ML-r²SCAN+rVV10 predicts that HfNi7Bi8Se8 (F-43m) has a vibrational free energy (600 K) of -202 meV/atom.

ML-r2SCAN gives orthorhombic K2Zn2GeC2O9 (Pccm, no. 49) a vibrational free energy (600 K) of -37 meV/atom.

ML-r2SCAN gives Li2HoSeClO4 (Pnma) a vibrational free energy (600 K) of -67 meV/atom.

ML-r²SCAN+U gives rhombohedral Ni2PuZrO6 (R3, no. 146) a vibrational free energy (600 K) of -57 meV/atom.

ML-r2SCAN predicts that tetragonal BaSr2AlO4F (I4/mcm, no. 140) has a vibrational free energy (600 K) of -83 meV/atom.

ML-r²SCAN+rVV10 predicts that tetragonal Cu2ZnNiTe4 (I-42m, no. 121) has a vibrational free energy (600 K) of -208 meV/atom.

ML-r2SCAN predicts that tetragonal ScZrZnAl (P4mm, no. 99) has a vibrational free energy (600 K) of -139 meV/atom.

ML-r2SCAN gives monoclinic calcium heptafluorotantalate (P2_1/m, no. 11) a vibrational free energy (600 K) of -80 meV/atom.

ML-r²SCAN+U gives orthorhombic PbCrF5 (P2_12_12_1, no. 19) a vibrational free energy (600 K) of -103 meV/atom.

ML-r2SCAN gives rhombohedral Y2RhIrAl4 (R-3, no. 148) a vibrational free energy (600 K) of -136 meV/atom.

ML-r2SCAN predicts that rhombohedral Ti2MoTc2 (R-3m, no. 166) has a vibrational free energy (600 K) of -113 meV/atom.

ML-r2SCAN predicts that tetragonal MgHgCd2S4 (I-42m, no. 121) has a vibrational free energy (600 K) of -166 meV/atom.

ML-r2SCAN gives orthorhombic Zr2Mn7Fe7Sb8 (Pnma, no. 62) a vibrational free energy (600 K) of -165 meV/atom.

ML-r²SCAN+U+rVV10 gives orthorhombic Cs3Ti2F9 (Cmc2_1, no. 36) a vibrational free energy (600 K) of -139 meV/atom.

ML-r2SCAN predicts that Hf2CAu (R-3m) has a vibrational free energy (600 K) of -151 meV/atom.

ML-r²SCAN+rVV10 predicts that orthorhombic Ba2SnS4 (Ama2, no. 40) has a vibrational free energy (600 K) of -178 meV/atom.

ML-r²SCAN+rVV10 gives Hg2Sb3Br (C2/c) a vibrational free energy (600 K) of -264 meV/atom.

ML-r²SCAN+rVV10 predicts that rhombohedral Ba6P3N (R-3, no. 148) has a vibrational free energy (600 K) of -214 meV/atom.

ML-r²SCAN+rVV10 predicts that SiGe3S4 (P-1) has a vibrational free energy (600 K) of -135 meV/atom.

ML-r²SCAN+rVV10 predicts that orthorhombic Ca2GaAlSe5 (Cmc2_1, no. 36) has a vibrational free energy (600 K) of -167 meV/atom.

ML-r2SCAN gives orthorhombic GdCu3BiTe4S (Pmmn, no. 59) a vibrational free energy (600 K) of -222 meV/atom.

ML-r²SCAN+U gives tetragonal CuTiRuO6 (P4_2nm, no. 102) a vibrational free energy (600 K) of -36 meV/atom.

ML-r2SCAN predicts that monoclinic Rb10GeC2I3Br7 (P2_1/m, no. 11) has a vibrational free energy (600 K) of -257 meV/atom.

ML-r²SCAN+rVV10 gives orthorhombic BaYCuTe2S (Cmcm, no. 63) a vibrational free energy (600 K) of -205 meV/atom.

ML-r²SCAN+U gives tetragonal La3Mg2O6 (I4/mmm, no. 139) a vibrational free energy (600 K) of -77 meV/atom.

ML-r²SCAN+rVV10 predicts that orthorhombic CoSiTe4 (Cmcm, no. 63) has a vibrational free energy (600 K) of -182 meV/atom.

ML-r2SCAN gives cubic yttrium oxyfluoride (F-43m, no. 216) a vibrational free energy (600 K) of -60 meV/atom.

ML-r2SCAN gives MgLu2O4 (Fd-3m) a vibrational free energy (600 K) of -59 meV/atom.

ML-r2SCAN predicts that monoclinic Na2UPuS4 (P2/m, no. 10) has a vibrational free energy (600 K) of -162 meV/atom.

ML-r²SCAN+U gives rhombohedral Cu3Mg(OH)6F2 (R-3m, no. 166) a vibrational free energy (600 K) of 60 meV/atom.

ML-r²SCAN+rVV10 gives tetragonal AgCuZnSiO4 (I-4, no. 82) a vibrational free energy (600 K) of -75 meV/atom.

ML-r2SCAN predicts that apatite-type Sr5(VO4)3Cl has a vibrational free energy (600 K) of -76 meV/atom.